Estimates, from a fitted model

ML-estimated lattice constant a [nm]:
cubic Li2NiSn (space group F-43m, no. 216) is 0.632
BaIrCl6 (space group R-3) is 0.935
hexagonal V2GeC0.32N0.68 (space group P63/mmc, no. 194) is 0.3181
Ti0.95Hf0.05N (space group Fm-3m) is 0.4538
tetragonal Li2PtCl4 (space group P4/ncc, no. 130) is 0.752
cubic Te20S3 (space group Pm-3n, no. 223) is 0.5317
hexagonal AgGd3F10 (space group P63mc, no. 186) is 0.740
Ce3Mg0.5SiSe0.06S6.94 (space group P63) is 1.076